Approximate values from a learned model for possibly hypothetical materials

Q: What does ML-r2SCAN+rVV10 give for tetragonal Sn(110) on an A15 Nb3Au(111) substrate (remark: this method failed a lab check)?
A: The W_sep is 3.07 J/m^2.

Task: estimate the ML-r2SCAN+rVV10 result for rhombohedral Al2O3(0001) on a tetragonal Cu2WS4(001) substrate (remark: this method failed a lab check).
Answer: W_sep 0.43 J/m^2